A fitted model's guesses for materials that may not exist:

When In0.5625Ga0.4375As/ZnS on InP(001) is calculated with ML-HSE06+SOC (remark: this method failed a lab check), the conduction band offset ΔE<sub>c</sub> (positive if lower in In<sub>0.5625</sub>Ga<sub>0.4375</sub>As) is 0.60 eV.
We ran ML-r2SCAN with HSE06 band edges on PdSn<sub>4</sub>/c-BN(001) (remark: this method failed a lab check) and found that its barrier height Φ<sub>Bn</sub> is 3.27 eV.
When glassy silicon strontium oxide (Sr/(Si+Sr) = 0.11) is calculated with ML-r2SCAN meta-GGA (remark: a learned potential made the glass), the predicted bandgap energy with band tails included is 4.47 eV.
When O diffusion via vacancies in tetragonal strontium tellurate (I4<sub>1</sub>/a, No. 88) (ion charge: -2, path: the easiest) is calculated with ML-r2SCAN on a learned potential's paths, the migration energy barrier is 0.65 eV.
When Ti on Zr's site in Zr3SiO8 (I-42m) is calculated with ML-DD-RSH-CAM (remark: further charges may be stable), the (0/−) charge transition level above the VBM is 4.63 eV.
We ran ML-r2SCAN meta-GGA on tetragonal Ni<sub>5</sub>Sc<sub>3</sub>Si<sub>2</sub> (P4/mbm, No. 127) and found that its elastic shear modulus is 68 GPa.
When monoclinic Os<sub>2</sub>BiZnAl<sub>2</sub>Hf (Cm, No. 8) is calculated with ML-r2SCAN meta-GGA, the B<sub>0</sub> is 122 GPa.
When O diffusion via vacancies in orthorhombic distrontium cuprate (Immm, No. 71) (ion charge: -2, path: the easiest) is calculated with ML-r2SCAN on a learned potential's paths, the migration energy barrier is 1.16 eV.